formula	symmetry	system	theory	remark	result
BaNa2Nb2O7 (001) surface	I4/mmm, #139	-	ML-DFT (r2SCAN)	-	valence band maximum below the vacuum level 4.92 eV
PrAgF4	P4/mmm	(101) surface	ML-DFT (r2SCAN)	4f levels left out	valence band maximum below the vacuum level 6.29 eV
amorphous Al57Ti43 oxide	-	-	ML-r2SCAN with HSE06's shift	a learned potential made the glass; this method failed a lab check	predicted Tauc optical gap 4.23 eV
AlCo5Sc2Ti2	P4/mbm, #127	-	ML-DFT (r2SCAN)	-	plasma energy ħω_p 2.61 eV